Neural-network predictions for materials that may not exist (not calculations)

Calculations on amorphous Hf89Si11 oxide with ML-r2SCAN+rVV10 (remark: a learned potential made the glass) yield a density of 8.73 g/cm³.